Estimates from a network trained on simulations for known or invented materials

At the ML-r2SCAN level, hexagonal Sc₂NbZn₅InN₈ (P6₃) shows an electronic band gap at the r2SCAN level without SOC of 2.10 eV.